Machine-learning estimates, not calculations

At the estimated r²SCAN+rVV10 level, the Zn(101̄0) (P6₃/mmc)/AlGaN₂(100) (Pmc2₁) [wurtzite (11-20)] interface (remark: this method failed a lab check: work of separation) shows a work of separation (WoS) of 1.4 J m⁻².
At the estimated r²SCAN+rVV10 level, the Ti₃Al(202̄1) (P6₃/mmc)/Pt₂B(101̄0) (P6₃/mmc) interface shows a work of separation (WoS) of 4.8 J m⁻².
At the estimated r²SCAN+rVV10 level, the HgCdO₂(100) (C2/m)/Dy₂O₂Te(101) (I4/mmm) interface shows a work of separation (WoS) of 1.2 J m⁻².
At the estimated r²SCAN+rVV10 level, the CoAl(100) (Pm3̄m)/TlBiS₂(011̄2) (R3̄m) interface (remark: this method failed a lab check: work of separation) shows a work of separation (WoS) of 3 J m⁻².